Estimates, from a fitted model

Each compound, then its ML-estimated band gap [eV]
LaGe3N5 | 3.14
Tl2Hg3S3.8Se0.2 | 1.92
Sn0.9Sb0.1S2 | 2.02
Fe4ClI3S4 (P4/nmm) | 1.56
Tl2SnBr6 | 2.80
Li3VS4 | 2.18
Cu2GeSe2.2O0.8 (Imm2) | 1.16
Sn0.05Ca0.95Se | 3.63
Br6Pb3.68Sn0.32Se | 2.50
CoMgTeF | 1.25
K6Ta1.75Nb2.25S25 | 1.97
ordered K0.5Li0.5Br (P4/nmm) | 6.98
Al0.96Ga0.04P | 2.50
Li0.6Na0.4SbTe2 | 0.37
CsAlI3 | 3.41
Zn0.02Cd0.98Se | 1.74